Surrogate-model predictions

According to estimated r²SCAN+rVV10, tetragonal Zr2Si(001) on cubic CaF2(111) (remark: this method failed a lab check: work of separation) has an interface separation energy of 0.85 J/m2.
According to estimated r²SCAN+rVV10, cubic GeTe(100) on trigonal MgAl2C2(0001) has an interface separation energy of 0.88 J/m2.
At the estimated r²SCAN+rVV10 level, tetragonal CuAl2(110) on cubic YN(100) (remark: this method failed a lab check: work of separation) shows an interface separation energy of 1.59 J/m2.
According to estimated r²SCAN+rVV10, I41md NbAs(001) on F-43m InAs(110) (remark: this method failed a lab check: work of separation) has an interface separation energy of 2.54 J/m2.